Estimated by a model fitted to DFT

## tetragonal MnIr(110)/trigonal CaMg2As2(0001) interface
estimated r²SCAN+rVV10 results
remark: this method failed a lab check: work of separation
W_sep: 2 J/m^2

## cubic Au(100)/rhombohedral AgInO2(01-12) interface
estimated r²SCAN+rVV10 results
remark: this method failed a lab check: work of separation
W_sep: 1.3 J/m^2

## hexagonal GaN(11-20)/orthorhombic CsS(011) interface
estimated r²SCAN+rVV10 results
W_sep: 0.5 J/m^2

## P63mc ZnO(10-10) on P63mc AlN(11-20)
estimated r²SCAN+rVV10 results
W_sep: 2.2 J/m^2

## cubic BaNbO3(100)/cubic ScNi2(111) interface
estimated r²SCAN+rVV10 results
W_sep: 2.6 J/m^2

## tetragonal BiOBr(001)/cubic Na2O(110) interface
estimated r²SCAN+rVV10 results
W_sep: 0.3 J/m^2

## hexagonal C(0001)/monoclinic CuAl(11-2) interface
estimated r²SCAN+rVV10 results
W_sep: 0.5 J/m^2

## C2/m Ni3Sn4(100) on R-3m MgCN2(01-12)
estimated r²SCAN+rVV10 results
remark: this method failed a lab check: work of separation
W_sep: 0.9 J/m^2

## rhombohedral PdCoO2(01-12)/hexagonal LiPd(10-11) interface
estimated r²SCAN+rVV10 results
W_sep: 2.4 J/m^2

## hexagonal Pm(0001)/hexagonal WS2(0001) interface
estimated r²SCAN+rVV10 results
remark: this method failed a lab check: work of separation
W_sep: 1.4 J/m^2

## Pm-3m YMg(111) on Fm-3m Co2FeAl(100)
estimated r²SCAN+rVV10 results
W_sep: 3.3 J/m^2

## tetragonal Ta2B(101)/cubic LaTe(100) interface
estimated r²SCAN+rVV10 results
W_sep: 2.1 J/m^2